Approximate values from a learned model (not calculations)

With ML-r2SCAN, we obtain for a neutral As vacancy in InAsO4 [Pbcn] (As-rich) a formation energy of the unrelaxed defect of 13.4 eV.
Calculations on the point defect V_{Se}^{×} in tantalum palladium selenide Ta2PdSe7 [Pm, No. 6] (Se-rich) with ML-r2SCAN+rVV10 yield a formation energy of the unrelaxed defect of 1.71 eV.
Calculations on the point defect V_{Sb}^{×} in ordered LuSb0.25As0.75 [P-43m, No. 215] (Sb-rich) with ML-r2SCAN+rVV10 yield a formation energy of the unrelaxed defect of 3.57 eV.
With ML-r2SCAN+rVV10, we obtain for a neutral Y vacancy in YAg5Te4 [Immm] (Y-rich) a formation energy of the unrelaxed defect of 5.06 eV.
Calculations on the point defect V_{O}^{×} in scandium oxide ScO2 [Pa-3, No. 205] (O-rich) with ML-r2SCAN yield a formation energy of the unrelaxed defect of 1.59 eV.
With ML-r2SCAN+rVV10, we obtain for the point defect V_{Mo}^{×} in molybdenum telluride Mo3Te5 [P63/mmc, No. 194] (Mo-rich) a formation energy of the unrelaxed defect of 2.86 eV.
With ML-r2SCAN, we obtain for a neutral C vacancy in LiZn(CO3)(OH) [Pmn21] (C-rich) a formation energy of the unrelaxed defect of 12.0 eV.
Calculations on the point defect V_{Ta}^{×} in bcc Ta (Ta-rich) with ML-r2SCAN yield a formation energy of the unrelaxed defect of 3.44 eV.
Calculations on the point defect V_{Al}^{×} in AlMg12 intermetallic [I4/mmm, No. 139] (Al-rich) with ML-r2SCAN yield a formation energy of the unrelaxed defect of 0.96 eV.
With ML-r2SCAN, we obtain for the point defect V_{Ni}^{×} in SrNiTe4Pd6Se14 [C2/m, No. 12] (Ni-rich) a formation energy of the unrelaxed defect of 1.43 eV.
Calculations on the point defect v_{Sr}^{×} in strontium vanadium oxide Sr3V5O15 [P4/mbm, No. 127] (Sr-rich) with ML-r2SCAN yield a formation energy of the unrelaxed defect of 8.9 eV.
With ML-r2SCAN, we obtain for the point defect V_{Ga}^{×} in BGa2 [P63/mmc, No. 194] (Ga-rich) a formation energy of the unrelaxed defect of 0.94 eV.
Calculations on a neutral Ti vacancy in CoTi2S4 [Imma] (Ti-rich) with ML-r2SCAN yield a formation energy of the unrelaxed defect of 3.99 eV.
With ML-r2SCAN, we obtain for a neutral Ba vacancy in Ba3Sc4O9 [R-3m] (Ba-rich) a formation energy of the unrelaxed defect of 9.4 eV.
Calculations on a neutral O vacancy in Co3Sb4O6F6 [I-43m] (O-rich) with ML-r2SCAN yield a formation energy of the unrelaxed defect of 4.12 eV.
With ML-r2SCAN, we obtain for the point defect V_{Al}^{×} in WAl2 intermetallic [Immm, No. 71] (Al-rich) a formation energy of the unrelaxed defect of 2.59 eV.
Calculations on the point defect V_{Au}^{×} in Mn4Au intermetallic [Pm-3m, No. 221] (Au-rich) with ML-r2SCAN yield a formation energy of the unrelaxed defect of 2.51 eV.
With ML-r2SCAN, we obtain for the point defect V_{Sr}^{×} in SrAgSn intermetallic [Pnma, No. 62] (Sr-rich) a formation energy of the unrelaxed defect of 3.08 eV.
With ML-r2SCAN, we obtain for a neutral N vacancy in Zr3HfN4 [R-3m] (N-rich) a formation energy of the unrelaxed defect of 3.50 eV.
With ML-r2SCAN, we obtain for a neutral Ta vacancy in Ta2Se [C2/m] (Ta-rich) a formation energy of the unrelaxed defect of 1.50 eV.
Calculations on the point defect V_{Se}^{×} in Ti3SeS3 [I4132, No. 214] (Se-rich) with ML-r2SCAN yield a formation energy of the unrelaxed defect of 3.90 eV.
With ML-r2SCAN, we obtain for the point defect V_{P}^{×} in strontium silver phosphide SrAg3P2 [C2/m, No. 12] (P-rich) a formation energy of the unrelaxed defect of 1.56 eV.
With ML-r2SCAN, we obtain for the point defect V_{Y}^{×} in yttrium platinum silicide YPtSi [P-6m2, No. 187] (Y-rich) a formation energy of the unrelaxed defect of 4.77 eV.
With ML-r2SCAN, we obtain for the point defect V_{O}^{×} in calcium indium oxide Ca5In2O6 [P31m, No. 157] (O-rich) a formation energy of the unrelaxed defect of 5.5 eV.